Estimates from a network trained on simulations for known or invented materials

| formula | method | result |
|---|---|---|
| HfSe₃(001)/RuAl₂(111) interface | ML-r2SCAN+rVV10 with HSE06 band edges | valence band offset (HfSe₃ relative to RuAl₂) -0.90 eV |
| melt-quenched amorphous Sr-Si-Y-O (cation ratio Sr:Si:Y = 44:34:22) | an ML model of a learned potential | specific mass 4.05 g/cc |